Rough figures, taken from calculations and perturbed at random.

This section concerns Au migration by the vacancy mechanism in Ir (Fm-3m, fcc, on Ir's site, paired with a vacancy of Ir), whose highest TS energy among impurity hops in approximate r2SCAN is 1.19 eV.
In the approximate r2SCAN description of Ge migration by the vacancy mechanism in Rh (Fm-3m, fcc, on Rh's site, paired with a vacancy of Rh), the highest TS energy among impurity hops is about 0.58 eV.
Applied to Be migration by the vacancy mechanism in ZnTe (F-43m, zinc-blende, on Zn's site, paired with a vacancy of Zn, charge -2), approximate HSE06 gives the highest TS energy among impurity hops as 1.04 eV.
The approximate r2SCAN result for the highest TS energy among impurity hops of diffusion of Ag-site Ni via Ag vacancies in Ag is 0.1 eV.
Based on approximate r2SCAN, the highest TS energy among impurity hops for diffusion of C-site O via C vacancies in rock-salt TiC (Fm-3m) is estimated at 3.71 eV.
